1. Ta₅Sb₄ on top of Ge (100): ML-r²SCAN with HSE06 band edges (remark: this method failed a lab check) barrier height Φ_Bn 0.63 eV
2. Co (0001) [P6₃/mmc]/GeTe (100) [Fm3̄m] interface: ML-r²SCAN+rVV10 with HSE06 band edges (remark: this method failed a lab check) barrier height Φ_Bn 0.23 eV
3. Fe₀.₆₁B₀.₃₉ metallic glass: ML-r2SCAN meta-GGA (remark: a learned potential made the glass) formation energy E_f -0.04 eV atom⁻¹
4. Gd2MgRuO6 in R-3: ML-HSE06 hybrid DFT high-frequency relative permittivity 4.84
5. monoclinic MgAs₂ in P2₁/c, (110) surface plane, from the bulk band edges: ML-r2SCAN meta-GGA valence band maximum below the vacuum level 4.72 eV
6. ZnₓCd₁₋ₓSe (x = 0.5625)/Zn₀.₁₂₅Cd₀.₁₈₇₅Mg₀.₆₈₇₅Se heterostructure, pseudomorphic on InP(001): ML-HSE06 with spin–orbit coupling (remark: this method failed a lab check) valence band discontinuity ΔE_v (positive if higher in Zn₀.₅₆₂₅Cd₀.₄₃₇₅Se) 0.55 eV
7. cubic Al₂ZnO₄ in Fd3̄m, Hᵢ center, growth conditions giving the lowest defect formation energy: ML-r²SCAN with HSE06 band edges (remark: further charges may be stable) formation energy ΔE_f with the Fermi level at the center of the bandgap 1.88 eV
8. trigonal Mg₂CaAs₂ in P3̄m1, C_As center: ML-HSE06 hybrid DFT (remark: further charges may be stable) E(−/0) - E_VBM 0.26 eV
9. In₀.₁₈₇₅Al₀.₆₂₅Ga₀.₁₈₇₅As₀.₂₅Sb₀.₇₅/Al₀.₈₁₂₅Ga₀.₁₈₇₅As₀.₄₃₇₅Sb₀.₅₆₂₅ heterostructure, pseudomorphic on GaSb(001): ML-HSE06 with spin–orbit coupling (remark: this method failed a lab check) valence band discontinuity ΔE_v (positive if higher in In₀.₁₈₇₅Al₀.₆₂₅Ga₀.₁₈₇₅As₀.₂₅Sb₀.₇₅) 0.11 eV
10. a-La₀.₆Ti₀.₂₅Sr₀.₁₅O₁.₅₅: ML-r²SCAN+rVV10 (remark: a learned potential made the glass) formation energy E_f -3.59 eV atom⁻¹
11. amorphous Si77Zr23 oxynitride with 38% N: ML-HSE06 hybrid DFT (remark: a learned potential made the glass) estimated band gap including tail states 3.64 eV
12. orthorhombic RuRe₃C₂ in Pmn2₁, (010) surface plane: ML-r2SCAN meta-GGA specific surface energy 3.40 J/m^2